Estimates for ideal, clean interfaces

Pnma Cr3C2(101) on P4/mmm NbRu(101) | surrogate r2SCAN+rVV10 | work of interfacial separation: 4.84 J/m^2
Fm-3m PbS(110) on P21/c As2Se3(010) | surrogate r2SCAN+rVV10 | work of interfacial separation: 0.4 J/m^2